Properties predicted by machine learning for possibly hypothetical materials.

With ML-r²SCAN, we obtain for Pd in Mo at 400 K a Gibbs energy of GB segregation of -1.21 eV. With ML-r²SCAN, we obtain for tetragonal Ca5Cu2Ga intermetallic (#140) a modulus of rigidity (G) of 16.6 GPa. Calculations on monoclinic Cs4Ge(P2Te6)2 (#15) with ML-r2SCAN+rVV10 yield a heat of formation of -0.44 eV atom⁻¹. With ML-r²SCAN, we obtain for a (10-12)-oriented surface of hexagonal tantalum dinitride (TaN2) (#187) a γ_surf of 1.21 J/m².